ML estimates for known or invented materials (not calculations).

Formula; Symmetry; System; Method; Remark; Result
Ag₆As₁₂Se₂₂O₁₁; #8; -; ML-HSE06; -; electronic part of the relative permittivity (ε_el) 5.57
YNiAu; #12; -; ML-r2SCAN; -; ω_p 3.89 eV
Rh(111)/Ta₂C(011̄1) interface; -; -; ML-r²SCAN+rVV10; this method failed a lab check; work of separation (WoS) 4.93 J m⁻²
RaSrSiS4; P21/m; temperature: 300; ML-r²SCAN+rVV10; -; isotopically pure average lattice thermal conductivity at 300 K (r2SCAN, BTE) 0.73 W/m-K